Learned estimates of DFT results for known or invented materials (not simulated directly).

Sr12Zn5In(011) surface (No. 71) by ML-r²SCAN → specific surface energy 0.5 J/m2
Be3Bi electrode on ZrO2 by ML-r²SCAN (remark: a learned potential made the glass) → unrelaxed W_sep 2.1 J/m2
junction between AgNbO3 and BaSnO3, strained to LSAT (001) by an ML model of a dielectric-dependent hybrid+SOC (remark: this method failed a lab check) → ΔEc (BaSnO3 relative to AgNbO3) 0.3 eV
cubic Au (100)/orthorhombic Na2PtO2 (011) by ML-r2SCAN+rVV10 with HSE06 band edges (remark: this method failed a lab check) → ΦBn 2.5 eV
Ba3Nd2CuPd3Ru (No. 146), Pd–Ru exchange defect, charge: 0 by ML-r²SCAN → energy required to interchange two atoms on nearby lattice sites -0.1 eV
Mg6FeRu3 (No. 155) by ML-OFR2 → heat of formation 0.0 eV/atom
Co(0001) on MgCO3(10−14) (calcite structure) by ML-r2SCAN+rVV10 (remark: this method failed a lab check) → interfacial cleavage energy 0.6 J/m2
C24H30Dy2O18N6 (No. 2) by ML-r2SCAN+rVV10 → mh 15 m₀
Ba5Ta8Te9 (No. 139) by ML-GGA-PBEsol → bulk modulus B 49 GPa
SrCaP3O2N5 (No. 14), Li replacing Ca by ML-HSE (remark: further charges may be stable) → ε(0/-) − Ev 0.4 eV
P63/mmc MoSe2(0001) on F-43m InP(100) by ML-r2SCAN+rVV10 with HSE06 band edges → ΔEv (MoSe2 relative to InP) -0.4 eV
Si0.76Y0.24O0.979N0.6 glass by an ML model of a learned potential → volumetric mass density 3.3 g/cm3
Sc3InTi (No. 221) by ML-r²SCAN → plasma energy 2.0 eV
film of Ag (001) on fluorite-structured NiSi2 (111) by ML-r2SCAN+rVV10 (remark: this method failed a lab check) → interfacial cleavage energy 2.0 J/m2
hexagonal VB2 (10-11)/cubic AlSb (111)A, fit 4 by ML-r2SCAN+rVV10 with HSE06 band edges (remark: this method failed a lab check) → ΦBn 0.9 eV
Ta3Ge (No. 223), Ta vacancy migration, path: the easiest by ML-r2SCAN on a learned potential's paths → E_mig 1.0 eV
zinc iodide (No. 122) by ML-r2SCAN+rVV10 → isotropic average of the lattice thermal conductivity tensor at 300 K without isotopic disorder (phonon Boltzmann equation, r2SCAN meta-GGA) 0.9 W/mK
InBiTe2Se(110) surface (No. 44), from the bulk band edges by ML-r2SCAN+rVV10 → ionization potential 5.4 eV
Zr15Re4B9S9(012) surface (No. 11) by ML-r²SCAN → work function Φ 3.8 eV
rhombohedral Ti5Al2C3 (0001)/cubic NiAl (110) junction by ML-r2SCAN+rVV10 (remark: this method failed a lab check) → work of separation (WoS) 4.1 J/m2
BaGaSnH (P3m1), Ga on Sn's site by ML-HSE (remark: further charges may be stable) → ε(0/-) − Ev 0.2 eV
rhombohedral Pt2Te3 (0001)/hexagonal BaTiSi3O9 (11-20) junction by ML-r2SCAN+rVV10 (remark: this method failed a lab check) → work of separation (WoS) 0.2 J/m2
junction between AgNbO3 and BaxPb1−xTiO3 (x = 0.5), strained to SrTiO3 (001) by an ML model of a dielectric-dependent hybrid+SOC (remark: this method failed a lab check) → ΔEc (Ba0.5Pb0.5TiO3 relative to AgNbO3) 0.4 eV
YGa0.25Lu0.75O3/La0.5Y0.5Al0.25Sc0.75O3 on YGa0.25Lu0.75O3(001) by an ML model of a dielectric-dependent hybrid+SOC (remark: this method failed a lab check) → ΔEc (La0.5Y0.5Al0.25Sc0.75O3 relative to YGa0.25Lu0.75O3) 0.2 eV